Estimates, from a fitted model

# ML-estimated phonon thermal conductivity [W/(m K)]; ML-estimated thermal conductivity [W/m·K]
cubic VTeNi₂ (Fm-3m, No. 225): 4.10 8
ZnAuP: 2.65 6.9
Nd₀.₈₅Ru₄Ge₁₁.₇₅Si₀.₂₅: 2.31 2.8
Yb0.94Fe4Sb11.99As0.08: 1.23 1.5
Ti₃Se₅: 2.56 2.0
Cu0.01Bi2Te2S0.95Se0.05: 0.76 0.72
Ba3GaSb3: 0.81 0.9
Mn₀.₄₉₁₂Sn₀.₄₉₁₂Te: 0.84 1.2
BaCo₄Sb₁₀Ge₂: 2.14 1.9
EuZn₂Bi₂: 1.92 2.3
HoFe4Sb12: 1.24 1.4
Ca5In2As6: 1.46 1.5
Cs2CeEuZnS5: 0.97 0.9
Ag0.0003Cu0.0097Bi2Te2Se: 0.91 0.9
Dy₃ScPH₉O₁₂: 2.12 1.6
OsGe₂Te: 4.18 4.0